{"formula": "Y₃Ni₂Mn₃O₁₂", "sg": "R3̄", "xc": "ML-r²SCAN", "compression modulus [GPa]": 192}
{"formula": "Sr2ScThO5F", "sg": "P4mm", "xc": "ML-HSE", "estimated VBM–CBM gap [eV]": 5.14}
{"formula": "HgO", "sg": "C2/c", "xc": "ML-r2SCAN+U+rVV10", "estimated VBM–CBM gap [eV]": 1.44}
{"formula": "LuCu3O3", "sg": "Im-3", "case": "(110) surface, from the bulk band edges", "xc": "ML-HSE", "ionization potential [eV]": 5.35}
{"formula": "C₁₉H₁₇NO₃", "sg": "P1̄", "xc": "ML-r2SCAN+rVV10", "me* [m0]": 7.6}
{"formula": "hexagonal GaN(0001)A on cubic PbSe(100)", "xc": "ML-r2SCAN+rVV10", "remark": "this method failed a lab check", "work of interfacial separation [J m⁻²]": 1.47}
{"formula": "SrGaGe", "sg": "P4/mmm", "xc": "ML-r²SCAN", "estimated VBM–CBM gap [eV]": 0.00}
{"formula": "tantalum containing dissolved fluorine at 600 kelvin", "xc": "ML-r²SCAN", "free energy change per solute atom on segregation from the bulk to grain boundaries [eV]": -1.43}
{"formula": "ZnGa2SnN4", "sg": "P21/m", "case": "N migration by the vacancy mechanism, charge: -3, path: the easiest", "xc": "ML-HSE06 on a learned potential's paths", "diffusion barrier [eV]": 1.69}
{"formula": "melt-quenched amorphous Al–Ge–As–Te (5 at.% Al, 22 at.% Ge, 21 at.% As and 52 at.% Te)", "xc": "ML-r2SCAN with HSE06's shift", "remark": "a learned potential made the glass; this method failed a lab check", "estimated band gap energy by the Tauc method [eV]": 0.68}
{"formula": "copper containing dissolved phosphorus at 700 kelvin", "xc": "ML-r²SCAN", "free energy change per solute atom on segregation from the bulk to grain boundaries [eV]": -0.85}
{"formula": "rhombohedral CdCl₂(0001)/SiO₂(001) [I4̄2d] heterojunction", "xc": "ML-r2SCAN+rVV10 with HSE06 band edges", "valence band lineup (CdCl₂ measured from SiO₂) [eV]": 1.07}